| crystal | symmetry | system | theory | ΔE_f [eV] |
|---|---|---|---|---|
| gallium titanium carbide Ga2Ti5C3 | R-3m, No. 166 | neutral gallium vacancy (VGa), gallium chemical potential at its upper limit | ML-r²SCAN | 2.75 |
| antimony sulfate | R-3, No. 148 | neutral oxygen vacancy (VO), oxygen chemical potential at its upper limit | ML-r2SCAN+U | 2.41 |